Calculated results with some random noise added

crystal, space group, case, theory, remark, result
4H-SiC, P63mc, nearest-neighbor pair of a P_C substitution and F at a C site, approximate HSE06, -, ε(+1/0) above the valence band maximum 3.1 eV
wurtzite GaN, P63mc, Ca on Ga's site next to a vacancy of Ga, approximate HSE06, Ca_Ga–v_Ga(-4) may not be converged; Ca_Ga–v_Ga can rearrange into a lower defect, -3/-4 thermodynamic level (from VBM) 2.66 eV
cuprite Cu2O, -, Mg on Cu's site next to interstitial H, approximate HSE06, the host may rearrange around Mg_Cu–H_i(+1); the host may rearrange around Mg_Cu–H_i(0), transition level above valence band (+1/0) -0.21 eV
β-Si3N4, -, vacancy of Si next to interstitial O, approximate HSE06, v_Si–O_i(+2) can rearrange into a lower defect; v_Si–O_i(0) can rearrange into a lower defect; v_Si–O_i can rearrange into a lower defect, transition level above valence band (+2/0) 0.6 eV